Values estimated by a neural network (not calculations).

cubic Al(111)/monoclinic PbTi3O7(100) was studied in ML-r2SCAN+rVV10 (remark: this method failed a lab check), where its work of separation per unit area equals 0.78 J m-2.